Formula	Symmetry	Case	Functional	Remark	Result
a-SiO₂/a-HfO₂ (B oxide layer, 3.6×10¹⁴ cations cm⁻²)	-	-	ML-r2SCAN	a learned potential made the glass; this method failed a lab check; the HfO2 is largely crystalline	gate threshold voltage shift -0.140 V
GaInCuAgTe₄	I-4	substitutional Zr on the Cu site, optimal growth conditions for forming the defect	ML-r²SCAN+rVV10 with HSE06 band edges	further charges may be stable	ΔHf (EF = E_VBM + Eg/2) 2.54 eV
Sn₄Mg₃PtLa₂	P-4m2	-	ML-r2SCAN	-	Drude plasma energy ħΩ_p 3.62 eV
Y₂O₃ (110) (bixbyite type) covered by Mo (110)	-	-	ML-r²SCAN+rVV10 with HSE06 band edges	-	φBn 1.75 eV
orthorhombic CaKCl₃	-	-	ML-HSE06	-	electronic part of the relative permittivity (εel) 2.50
Co₄Fe₅Ge (131)	Cmmm	-	ML-r2SCAN	-	surface energy 2.41 J/m2
NbSeCl₃	P2/c	substitutional F on the Cl site	ML-HSE06	further charges may be stable	(+1/0) level relative to the valence band maximum 0.05 eV
amorphous In2Zn2O5 on Si3Ge	-	-	ML-r²SCAN with hybrid band edges	a learned potential made the glass; this method failed a lab check	ΔEc (insulator relative to the semiconductor) -1.21 eV